Surrogate-model predictions

Within ML-estimated r²SCAN+rVV10, I4_1/a hafnium germanate (001) with an Im-3m tantalum(100) overlayer (remark: this method failed a lab check: work of separation) is found to have a work of separation of 2.87 J/m². F-43m TbNiSb(100) with a Fm-3m lanthanum monotelluride (100) overlayer was studied in ML-estimated r²SCAN+rVV10 (remark: this method failed a lab check: work of separation), where its work of separation equals 1.64 J/m². Within ML-estimated r²SCAN+rVV10, a film of cobalt(0001) on ruthenium diboride (110) (ruthenium diboride structure) (remark: this method has passed no lab check, and failed one on pairs that react) is found to have a work of separation of 4.06 J/m². P63/mmc Sc2O2S(0001) on F-43m CdTe(111)B was studied in ML-estimated r²SCAN+rVV10, where its work of separation equals 0.33 J/m². Within ML-estimated r²SCAN+rVV10, I4_1md niobium phosphide (001) with a Cmcm FeAl6(001) overlayer is found to have a work of separation of 3.77 J/m². Fm-3m ThSe(100) on F-43m ZnSe(110) was studied in ML-estimated r²SCAN+rVV10 (remark: this method failed a lab check: work of separation), where its work of separation equals 0.77 J/m². a film of titanium nitride (001) on tin dioxide (101) (rutile structure) was studied in ML-estimated r²SCAN+rVV10 (remark: this method failed a lab check: a work of adhesion's change between two substrates), where its work of separation equals 2.51 J/m². Within ML-estimated r²SCAN+rVV10, Pm-3m TbZn(111) on Fm-3m Cu(111) is found to have a work of separation of 2.72 J/m². Immm Na2PtO2(010) with a Pm-3m NdZn(110) overlayer was studied in ML-estimated r²SCAN+rVV10 (remark: this method failed a lab check: work of separation), where its work of separation equals 1.49 J/m². Pm-3m SrZrO3(110) on P4/nmm LaCuOSe(100) was studied in ML-estimated r²SCAN+rVV10, where its work of separation equals 1.06 J/m². Within ML-estimated r²SCAN+rVV10, P-3m1 titanium ditelluride (0001) with a P6_3/mmc zinc(0001) overlayer is found to have a work of separation of 0.6 J/m². Within ML-estimated r²SCAN+rVV10, Cmc2_1 Ca3Ti2O7(100) with an I4/mcm Pt3Ge(112) overlayer (remark: this method failed a lab check: work of separation) is found to have a work of separation of 1.3 J/m².